Machine-learning estimates, not calculations

| Crystal | Functional | Work per unit area to separate the interface into two free surfaces [J/m^2] |
|---|---|---|
| AgYTe2(100) (P-421m) with a SiO2(110) (I-42d) overlayer | surrogate r2SCAN+rVV10 | 1.36 |